Values estimated by a neural network for known or invented materials (not calculations):

Calculations on the interchange of one Ge atom and one Sr atom in Sr2GeO4 in Pnma (charge: 0) with ML-r2SCAN yield a ΔE for site exchange of a nearby atom pair of 5.2 eV.
Calculations on TaFeIrEr in F-43m with ML-r2SCAN yield a bulk modulus of 173 GPa.
Calculations on amorphous zirconium-molybdenum-nickel (61 at.% Zr, 33 at.% Mo and 6 at.% Ni) with ML-r2SCAN (remark: a learned potential made the glass) yield a ΔE_form of 0.1 eV/atom.
With an ML model of the study of a defect (r2SCAN, against HSE06's band edges, with one trapped carrier's self-interaction removed), we obtain for the H_i defect in HfSnO4 in P1 (remark: further charges may be stable) a defect formation enthalpy at mid-gap EF under the growth conditions most favourable to the defect of -0.1 eV.
With ML-r2SCAN, we obtain for Dy4SnSi2O12 in C2/m (temperature: 300) a r2SCAN-BTE orientationally averaged lattice thermal conductivity at 300 K in the isotopically pure limit of 5 W m-1 K-1.
Calculations on the Fe_Si defect in CaSiP2 in P4_12_12 with an ML model of the study of a defect (r2SCAN, against HSE06's band edges) (remark: further charges may be stable) yield a defect formation enthalpy at mid-gap EF under the growth conditions most favourable to the defect of 1.9 eV.
With ML-r2SCAN+rVV10, we obtain for the (001) facet of EuAlGaSe4 in Cmcm an IP of 4.1 eV.
With ML-r2SCAN+U on a learned potential's paths, we obtain for O_i migration in Zr2Mn2Tc4Ni2O23 in I222 (path: the easiest) a diffusion barrier of 1.1 eV.
With ML-r2SCAN+rVV10, we obtain for the (100) surface of Cu3TaS4 in P-43m an IP of 4.7 eV.
With ML-r2SCAN+rVV10, we obtain for Pm-3m TmTl(100) on R-3m Bi2Te2Se(0001) (remark: this method failed a lab check) a work of separation (WoS) of 2.3 J/m2.
With ML-HSE06, we obtain for Sm2CoCrO6 in R-3 (remark: 4f levels left out) a predicted band gap of 3.2 eV.
Calculations on Hf4MoB5 in I4/m with ML-r2SCAN yield a formation energy of -0.8 eV/atom.
With ML-HSE06, we obtain for amorphous Si20.9Sr14.1Ti3O62 (remark: a learned potential made the glass) a predicted band gap (tail states included) of 4.7 eV.
With ML-r2SCAN, we obtain for Cs4OsO4 in I4/m a me* of 16 m0.
With ML-LDA, we obtain for the (112) surface of Mg10Zn2In2NiPd in I4/mcm a surface energy σ of 0.9 J/m2.
With ML-r2SCAN with HSE06 band edges, we obtain for the ZrW2/Ge(111) contact (remark: this method failed a lab check) an n-SBH of 0.5 eV.
Calculations on V3Mn2Si3 in P63/mcm with ML-PBEsol yield a room-temperature resistivity of 135 uOhm cm.
With ML-HSE06, we obtain for TiGeRuO6 in P4/nbm a high-frequency dielectric constant of 6.2.
With ML-r2SCAN+U, we obtain for the neutral V_O defect in Na2MnSiO4 in Pmn2_1 (under oxygen-rich conditions) a defect formation enthalpy ΔHf of 5.9 eV.
With ML-r2SCAN+U and HSE06, we obtain for AgCrF5 in Ia-3d a static relative permittivity of 6.1.
With ML-r2SCAN, we obtain for amorphous indium-titanium-germanium-selenium (22 at.% In, 20 at.% Ti, 14 at.% Ge and 44 at.% Se) (remark: a learned potential made the glass) a static relative permittivity of 25.
With ML-r2SCAN, we obtain for the (100) surface of RbNaSe2O7 in P-1 a surface energy σ of 0.2 J/m2.
Calculations on CdNiPt2O6 in Cmmm (at T = 300 K) with ML-r2SCAN+U yield a lattice thermal conductivity κ_pure of isotopically pure material of 35 W m-1 K-1.
Calculations on HfSc6TaZn5Rh4 in Immm with ML-r2SCAN yield a shear elastic modulus of 48 GPa.
Calculations on Na2Pu3Ni4Bi3O20 in Pm with ML-PBEsol yield a formation energy of -1.6 eV/atom.
With ML-r2SCAN, we obtain for SrSi(PO4)2 in C2/m a predicted band gap of 6.4 eV.
With ML-r2SCAN, we obtain for (Yb,B)Ox-inserted amorphous SiO2/HfO2 (inserted cations: 50% Yb, 50% B) (remark: a learned potential made the glass; this method failed a lab check; the HfO2 is largely crystalline) a change in threshold voltage of -0.20 V.
With ML-r2SCAN, we obtain for LaYTeO6 in P321 a static relative permittivity of 14.
With ML-r2SCAN+rVV10 with HSE06 band edges, we obtain for a hexagonal CuAlO2(10-10)/tetragonal Si3Ge(112) [diamond structure (110)] heterostructure a valence band discontinuity ΔEv (positive if higher in CuAlO2) of -1.6 eV.
Calculations on the (010) facet of LaRuFe2Al7 in Pbam with ML-r2SCAN yield a surface energy σ of 1.6 J/m2.
Calculations on CsTb6AgTe7As2 in P2_1 with ML-r2SCAN+rVV10 yield a hole effective mass of 0.5 m0.
With ML-r2SCAN+rVV10 with HSE06 band edges, we obtain for an orthorhombic CuSbS2(100)/tetragonal Ba2PbO4(001) heterostructure a valence band discontinuity ΔEv (positive if higher in CuSbS2) of 1.6 eV.